VCoSi–AlGaN2(0001) interface / ML-r2SCAN meta-GGA / interfacial energy γ: 2.30 J/m2